{"compound": "interface of potassium tantalate with La0.5Y0.5Ga0.5Sc0.5O3 on a (001) SrSnO3 substrate", "method": "an ML model of a dielectric-dependent hybrid with spin–orbit coupling", "remark": "this method failed a lab check", "conduction band offset ΔE_c (positive if lower in the first layer) [eV]": 2.7}
{"compound": "interface of β-Ga1.25Al0.75O3 with β-Ga0.5Al1.5O3 on a (001) β-Al1.5In0.25Ga0.25O3 substrate", "method": "an ML model of a dielectric-dependent hybrid with spin–orbit coupling", "remark": "this method failed a lab check", "conduction band offset ΔE_c (positive if lower in the first layer) [eV]": 0.7}
{"compound": "interface of β-Al0.5In0.25Ga1.25O3 with β-Al1.5In0.25Ga0.25O3 on a (010) β-Al1.25In0.25Ga0.5O3 substrate", "method": "an ML model of a dielectric-dependent hybrid with spin–orbit coupling", "remark": "this method failed a lab check", "conduction band offset ΔE_c (positive if lower in the first layer) [eV]": 0.8}
{"compound": "interface of potassium niobate with lead metastannate on a (001) SrHfO3 substrate", "method": "an ML model of a dielectric-dependent hybrid with spin–orbit coupling", "remark": "this method failed a lab check", "conduction band offset ΔE_c (positive if lower in the first layer) [eV]": 0.5}
{"compound": "interface of β-Al0.75In0.5Ga0.75O3 with β-In0.25Al0.75GaO3 on a (010) β-AlGaO3 substrate", "method": "an ML model of a dielectric-dependent hybrid with spin–orbit coupling", "remark": "this method failed a lab check", "conduction band offset ΔE_c (positive if lower in the first layer) [eV]": 0.7}
{"compound": "interface of silver niobate with potassium niobate on a (001) PbSnO3 substrate", "method": "an ML model of a dielectric-dependent hybrid with spin–orbit coupling", "remark": "this method failed a lab check", "conduction band offset ΔE_c (positive if lower in the first layer) [eV]": 0.0}
{"compound": "interface of β-Al1.25In0.25Ga0.5O3 with β-Ga0.5Al1.5O3 on a (−201) β-Ga2O3 substrate", "method": "an ML model of a dielectric-dependent hybrid with spin–orbit coupling", "remark": "this method failed a lab check", "conduction band offset ΔE_c (positive if lower in the first layer) [eV]": 0.4}
{"compound": "interface of AgSb0.5Nb0.5O3 with lead titanate on a (001) KNbO3 substrate", "method": "an ML model of a dielectric-dependent hybrid with spin–orbit coupling", "remark": "this method failed a lab check", "conduction band offset ΔE_c (positive if lower in the first layer) [eV]": -0.1}